Estimates, from a fitted model

For each compound: ML-estimated atomic volume [Å^3]; ML-estimated heat of formation [eV per atom]
UAg2Mo2O10 (uranium silver molybdenum oxide) = 14.2, -1.96